Estimates, from a fitted model

# ML-estimated direct band-gap energy [eV]; ML-estimated formation energy [eV/at.]; ML-estimated Debye temperature [kelvins]
Ba0.05Ca0.95Te | 3.61 -1.90 240
AlIn2Sb3 | 1.11 -0.19 230
O7Os2Zn2 | 0.26 -1.34 476
Al2OTe2 | 2.96 -1.38 216
C2MnNa2 | 1.62 0.11 367
As2GdNaS6 | 2.49 -0.90 233
EuFeRbS2Se | 1.05 -1.44 195
SrYAgSe3 | 2.45 -1.71 227
As3LiMg4 | 2.11 -0.80 383
GeS0.65Te0.35 | 0.84 -0.29 227
sodium orthotitanate | 5.04 -2.38 459
Ag5LaS6Sr2 | 2.50 -1.19 232
AgBi2Cl7 | 3.37 -0.93 149
AgS3TlZr | 1.73 -1.04 197
P3RhSi3 | 1.79 -0.52 561
Ga1.61Fe0.39O3 | 3.62 -2.11 567
Pnma Ge0.19Si0.81O | 3.67 -2.17 484
CCl32Te4W4 | 2.40 -0.71 133
AuS3SrTm | 2.68 -1.77 226
GeS0.67Te0.33 | 0.80 -0.29 228
Li2PbSe3 | 1.31 -0.80 179
Ir4Sb3Ti4 | 2.19 -0.83 297
(CH3NH3)3Bi2Br9 | 3.11 -0.44 169
P-43m NbSe4Tl3 | 2.09 -0.58 117